# Values estimated by a neural network (not calculations)

We ran ML-DFT-r2SCAN on Mg3Tm2TeSeO8 in Pnnm, No. 58 and found that its hole effective mass is 2.84 m₀.

We ran ML-r²SCAN+rVV10 on Al3MgNOF12 in Pmm2, No. 25 and found that its hole effective mass is 13.3 m₀.